Values estimated by a neural network.

AgGaO4Pt in I-4, no. 82 / ML-DFT (r2SCAN) / gap slope with pressure 6 meV/GPa
AgHgSI in Pmma / ML-r2SCAN+rVV10 / gap slope with pressure 59 meV/GPa
F6Ge12H16N2O4V2 in P-1, no. 2 / ML-r2SCAN+rVV10 / gap slope with pressure -47 meV/GPa
Lu2MgO6Pt in P2_1/c, no. 14 / ML-DFT (r2SCAN) / gap slope with pressure 15 meV/GPa
Sc2(SeO4)3 in P21/c / ML-DFT (r2SCAN) / gap slope with pressure 53 meV/GPa
Pb2V3O9 in P1 / ML-r2SCAN+U / gap slope with pressure -38 meV/GPa
CuF6Rb2 in I4/mmm, no. 139 / ML-DFT (r2SCAN) / gap slope with pressure -26 meV/GPa
CaCdSe2Sr in Cmc2_1, no. 36 / ML-r2SCAN+rVV10 / gap slope with pressure 8 meV/GPa
BiTeSbO6 in P21 / ML-DFT (r2SCAN) / gap slope with pressure -12 meV/GPa
ordered Na0.5Li1.5TiF6 in P1, no. 1 / ML-DFT (r2SCAN) / gap slope with pressure 11 meV/GPa
CaCeIrO6Sr in P2_1, no. 4 / ML-r2SCAN+U / gap slope with pressure 1 meV/GPa
AuF5Lu in C2/c, no. 15 / ML-DFT (r2SCAN) / gap slope with pressure 2 meV/GPa
Ge4O9Sb2 in Cc, no. 9 / ML-r2SCAN+U / gap slope with pressure -96 meV/GPa
BiTe3Tm in R3m, no. 160 / ML-r2SCAN+rVV10 (remark: 4f levels left out) / gap slope with pressure -117 meV/GPa
AlMoO4 in Cmmm, no. 65 / ML-r2SCAN+U / gap slope with pressure -5 meV/GPa
K2NaAgF6 in Fm-3m / ML-DFT (r2SCAN) / gap slope with pressure -1 meV/GPa